Learned estimates of DFT results for known or invented materials.

KNbO$_{2}$F$_{2}$ (Pc), (010) surface plane / ML-r²SCAN / ionization potential 5.55 eV
AgNbO3/PbHf0.25Ti0.75O3 on LSAT(001) / an ML model of a dielectric-dependent hybrid + spin-orbit coupling (remark: this method failed a lab check) / hole barrier from the first layer into the second -0.17 eV
Y2Ga2Ta3 (Cmcm) / ML-r²SCAN / estimated band gap 0.00 eV
NaMgZn$_{2}$InS$_{5}$ (P2$_{1}$/c) / ML-HSE / estimated band gap 2.91 eV
BaSrTeSe$_{3}$O$_{4}$ (P$\bar{1}$) / ML-r²SCAN (remark: without LO-TO splitting) / highest zone-center phonon frequency 731 cm⁻¹
β-Ga2O3/β-Al0.25Ga1.75O3 on β-Al1.25In0.5Ga0.25O3(010) / an ML model of a dielectric-dependent hybrid + spin-orbit coupling (remark: this method failed a lab check) / hole barrier from the first layer into the second -0.04 eV
Ta$_{2}$Ga$_{8}$CuPd (Amm2) / ML-r²SCAN / formation energy -0.21 eV per atom
Sr$_{2}$CaUO$_{6}$ (C2/m), for T = 300 K / ML-r²SCAN+U / isotopically pure lattice thermal conductivity 3.16 W/(m K)
ZnIn$_{2}$GeAs$_{4}$ (I$\bar{4}$2m) / ML-r²SCAN+rVV10 / mean lattice thermal conductivity with one isotope of each element at 300 K by the Boltzmann equation in r2SCAN 14.7 W/(m K)
Ga$_{4}$AsP$_{3}$ (P$\bar{4}$3m), carbon replacing phosphorus (CP) / ML-HSE (remark: further charges may be stable) / transition level above valence band (0/-1) 0.04 eV
ScGeBO5 (P212121), Pd on Sc's site / ML-HSE (remark: further charges may be stable) / transition level above valence band (+1/0) 1.26 eV
chalcopyrite-type BeSiP$_{2}$, (110) surface plane / ML-r²SCAN / surface energy 1.23 J/m²